fwiw the ML-estimated elastic stiffness constant C44 of F is 8.6 GPa